Learned estimates of DFT results for known or invented materials (not first-principles results)

| Crystal | Symmetry | Theory | Remark | Result |
|---|---|---|---|---|
| orthorhombic NaWSbO₆ | Imma, #74 | ML-r²SCANh | - | total (electronic + ionic) dielectric constant 26.2 |
| Zn₀.₄₆In₀.₃₉Ga₀.₁₅O₁.₂₇ glass | - | ML-r²SCAN+rVV10 | a learned potential made the glass | Young's modulus (Y) 101 GPa |
| Li3ScMg2O6 | C2/m | ML-HSE06 | - | high-frequency relative permittivity 3.34 |
| Mg3CdIn8Te16 | P21/c | ML-r²SCAN+rVV10 | - | estimated electronic band gap 0.97 eV |
| Ag(111) coating on Ti-ended TiB₂(0001) | - | ML-r²SCAN+rVV10 | this method failed a lab check | separation work 3.38 J/m² |
| orthorhombic Sr₇Zn₁₄In₇Pt₈Rh₄ | Imm2, #44 | ML-r2SCAN | - | incompressibility 85 GPa |
| Ru(0001)/1L PtTe₂ junction | - | ML-r²SCAN+rVV10 | - | work of separation without relaxation 1.93 J/m² |
| (010)-oriented orthorhombic V₂BC surface | Cmcm, #63 | ML-BEEF-vdW, on RPBE's structures | - | O adsorption energy (BEEF-vdW) -0.59 eV |